# Estimates from a network trained on simulations

- InFe3Sn15GeAu4 (#10): ML-r2SCAN, quasi-harmonic to first order mean linear thermal expansion coefficient at 300 K from r2SCAN 14.8 ×10⁻⁶ K⁻¹
- V2TiSb (#40): ML-DFT (r2SCAN) free-carrier plasma frequency 1.98 eV
- ZnHgS2 (#31), chlorine interstitial defect, at the allowed chemical potentials that minimize its formation energy: ML-r2SCAN with HSE06 band edges (remark: further charges may be stable) defect formation enthalpy with the Fermi energy at midgap 1.81 eV
- a-SrSiON (24.4 at.% Sr, 20 at.% Si, 37.8 at.% O and 17.8 at.% N): ML-hybrid DFT (HSE06) (remark: a learned potential made the glass) estimated band gap including tail states 3.48 eV